Machine-learning estimates, not calculations

4H-SiC, first-neighbour pair formed by Sb at a site normally held by C and Al at a site normally held by Si by ML-estimated HSE06 (remark: shallow levels aren't counted) -> E(+2/+1) − E_VBM 0.18 eV
monoclinic HfO2 (P21/c), In-on-Hf substitution immediately neighbouring a single O interstitial by ML-HSE06 -> binding energy (positive if they attract) (between neutral defects) 0.9 eV
Al2O3 (R-3c), Pt in interstitial configuration carrying total charge +1, corundum by ML-estimated HSE06 -> hopping barrier for long-range diffusion 1.76 eV
wurtzite GaN, Br-on-N substitution paired with P substituting for Ga at nearest-neighbour distance by ML-HSE06 -> association energy for Br_N(+2) + P_Ga(+2) → Br_N–P_Ga(+4) -1.76 eV
tetragonal SnO, nearest-neighbor pair of a C_i interstitial and zirconium replacing a tin atom by ML-predicted HSE06 (remark: shallow levels aren't counted) -> E(+2/0) − E_VBM 0.43 eV
rock-salt MgO, N occupying one O site in the first coordination shell of Cl substituting for O by ML-estimated HSE06 (remark: shallow levels aren't counted) -> transition level for +2/+1 relative to the VBM 0.83 eV
zinc-blende GaAs, nearest-neighbor pair of a F atom at an interstitial site and a missing Ga atom by ML-HSE06 -> fixed-charge binding energy for v_Ga(-1) + F_i(+1) → v_Ga–F_i(0) 1.53 eV
hafnon, HfSiO4, Y substituting for Si in the first coordination shell of the P_Si substitutional defect by ML-predicted HSE06 (remark: shallow levels aren't counted) -> -2/-4 ionization level above the VBM 6.73 eV
zinc-blende SiGe (F-43m), one Pt atom in place of a host Si atom in the first coordination shell of P on the Si sublattice, an ordered alloy by ML-estimated HSE06 -> binding energy for P_Si(+1) + Pt_Si(-2) → P_Si–Pt_Si(-1) 0.59 eV
Hf0.5Zr0.5O2 in hafnia's polar orthorhombic form, with Hf and Zr in alternate (001) planes, complex of Mg at a Zr site and a Co_i interstitial by surrogate HSE06 -> Fermi-level-dependent binding energy at the host's own trapped hole's level 0.75 eV
InGaAs2, mobile interstitial Ti, q = +4, ordered zinc-blende by ML-r2SCAN -> migration enthalpy 1.49 eV
α-quartz SiO2, Y substituting for Si and F on the O sublattice on neighbouring sites by ML-HSE06 -> neutral-state association energy 6.33 eV
ZnS (F-43m), Ti_Zn with a neighbouring V_Zn [-2], zinc-blende by estimated r2SCAN -> hopping barrier for long-range diffusion 1.6 eV
Si (Fd-3m), +1 state of interstitially diffusing Sn, diamond-cubic by ML-predicted r2SCAN -> rate-limiting migration barrier 1.13 eV
rutile GeO2, nearest-neighbor pair of a missing oxygen atom and a W_Ge substitution by ML-estimated HSE06 (remark: shallow levels aren't counted) -> transition level above valence band (+2/+1) 2.47 eV
β-Si3N4 (P63/m), interstitial Li beside an O atom occupying a N site by ML-HSE06 -> fixed-charge binding energy (q = 0) 1.51 eV